Surrogate-model predictions

Nb₅Se₄(100) [I4/m] grown on AuZn(110) [Pm3̄m]
functional: estimated r²SCAN+rVV10
work of separation: 0.7 J/m²

P63/mmc Na3P(10-10) on R-3c AlF3(0001)
functional: estimated r²SCAN+rVV10
work of separation: 0.8 J/m²

Ta₂Se₃(101̄) [P2₁/m] grown on Ta₃Al₂C(110) [P4₁32]
functional: estimated r²SCAN+rVV10
work of separation: 1.7 J/m²

ScAlN₂(100) [Pmc2₁] [wurtzite (11-20)] grown on BaZnF₄(110) [Cmc2₁]
functional: estimated r²SCAN+rVV10
work of separation: 1.4 J/m²

LiPd(101̄1) [P6̄m2] grown on LuN(100) [Fm3̄m]
functional: estimated r²SCAN+rVV10
remark: this method failed a lab check: work of separation
work of separation: 1.4 J/m²

Pm-3m BaZrO3(100) on Fddd Ag2SO4(001)
functional: estimated r²SCAN+rVV10
work of separation: 1.1 J/m²

TaAs(001) [I4₁md] grown on SrO(100) [Fm3̄m]
functional: estimated r²SCAN+rVV10
remark: this method failed a lab check: work of separation
work of separation: 0.8 J/m²

Cu₃Au(100) [Pm3̄m] grown on Mg₃NF₃(100) [Pm3̄m]
functional: estimated r²SCAN+rVV10
remark: this method failed a lab check: work of separation
work of separation: 1.3 J/m²

NbAs(103) [I4₁md] grown on InTaO₄(110) [P2/c]
functional: estimated r²SCAN+rVV10
remark: this method failed a lab check: work of separation
work of separation: 1.3 J/m²

Pbca HfO2(010) on P2/c InTaO4(110)
functional: estimated r²SCAN+rVV10
work of separation: 1.8 J/m²

LaOS(110) [Cmce] grown on YN(100) [Fm3̄m]
functional: estimated r²SCAN+rVV10
work of separation: 0.9 J/m²

Ti₃AlC₂(0001) [P6₃/mmc] grown on FeP₂(010) [Pnnm]
functional: estimated r²SCAN+rVV10
remark: this method failed a lab check: work of separation
work of separation: 4.2 J/m²

P63/mmc Ti3SiC2(0001) on R32 Ni3S2(10-11)
functional: estimated r²SCAN+rVV10
work of separation: 3.9 J/m²

ZrRu(110) [Pm3̄m] grown on Pd₂Si(101̄0) [P6̄2m]
functional: estimated r²SCAN+rVV10
work of separation: 3.9 J/m²

HfSi(110) [Pnma] grown on MgSiN₂(010) [Pna2₁]
functional: estimated r²SCAN+rVV10
remark: this method failed a lab check: work of separation
work of separation: 1.7 J/m²

Sr₃Sn₂O₇(100) [Cmcm] grown on PdSe₂(001) [Pbca]
functional: estimated r²SCAN+rVV10
work of separation: 0.5 J/m²